{"compound": "Ni3Te", "space_group": "Pm-3m, no. 221", "system": "migration of the nickel vacancy, path: the easiest", "method": "ML-r²SCAN on a learned potential's paths", "E_mig [eV]": 0.91}
{"compound": "C3H6N6O", "space_group": "P2_1/c, no. 14", "system": "migration of the oxygen vacancy, ion charge: -2, path: the easiest", "method": "ML-HSE06 on a learned potential's paths", "E_mig [eV]": 1.34}
{"compound": "Tl2SrTe2", "space_group": "P4/nmm, no. 129", "system": "migration of the strontium vacancy, ion charge: 1, path: the easiest", "method": "ML-r²SCAN+rVV10 on a learned potential's paths", "E_mig [eV]": 1.30}
{"compound": "W7Zn", "space_group": "Im-3m, no. 229", "system": "migration of the tungsten vacancy, path: the easiest", "method": "ML-r²SCAN on a learned potential's paths", "E_mig [eV]": 2.14}
{"compound": "SrO (strontia)", "space_group": "Fm-3m, no. 225", "system": "migration of the strontium vacancy, ion charge: 2, path: the easiest", "method": "ML-HSE06 on a learned potential's paths", "E_mig [eV]": 1.72}
{"compound": "Ti2GaN", "space_group": "Pmm2, no. 25", "system": "migration of the gallium vacancy, path: the easiest", "method": "ML-r²SCAN on a learned potential's paths", "E_mig [eV]": 0.67}
{"compound": "MnFeO3", "space_group": "P2_1, no. 4", "system": "migration of the iron vacancy, ion charge: 2, path: the easiest", "method": "ML-HSE06 on a learned potential's paths", "E_mig [eV]": 1.19}
{"compound": "GaAlV4O8", "space_group": "I-4m2", "system": "O migration by the vacancy mechanism, charge: -2, path: the easiest", "method": "ML-HSE06 on a learned potential's paths", "E_mig [eV]": 1.35}
{"compound": "Cd4O3S", "space_group": "P-43m, no. 215", "system": "migration of the cadmium vacancy, ion charge: 2, path: the easiest", "method": "ML-HSE06 on a learned potential's paths", "E_mig [eV]": 0.74}
{"compound": "Ge (germanium)", "space_group": "Fm-3m, no. 225", "system": "Ge_i migration, path: the easiest", "method": "ML-r²SCAN on a learned potential's paths", "E_mig [eV]": 0.10}
{"compound": "BiCoO3", "space_group": "Pna21", "system": "O migration by the vacancy mechanism, charge: -2, path: the easiest", "method": "ML-HSE06 on a learned potential's paths", "E_mig [eV]": 0.68}
{"compound": "Ni2CuZn4", "space_group": "I4/mmm, no. 139", "system": "migration of the copper vacancy, path: the easiest", "method": "ML-r²SCAN on a learned potential's paths", "E_mig [eV]": 1.18}
{"compound": "Al2O2Te", "space_group": "I4/mmm, no. 139", "system": "migration of the aluminum vacancy, ion charge: 3, path: the easiest", "method": "ML-r²SCAN on a learned potential's paths", "E_mig [eV]": 1.74}
{"compound": "Li3NbS4", "space_group": "I-43m, no. 217", "system": "migration of the lithium vacancy, ion charge: 1, path: the easiest", "method": "ML-r²SCAN on a learned potential's paths", "E_mig [eV]": 0.42}
{"compound": "Sr2CaWN4", "space_group": "Fddd, no. 70", "system": "migration of the calcium vacancy, ion charge: 2, path: the easiest", "method": "ML-HSE06 on a learned potential's paths", "E_mig [eV]": 2.39}
{"compound": "CdGa4GeS8", "space_group": "P1, no. 1", "system": "Cd_i migration, path: the easiest", "method": "ML-r²SCAN on a learned potential's paths", "E_mig [eV]": 0.50}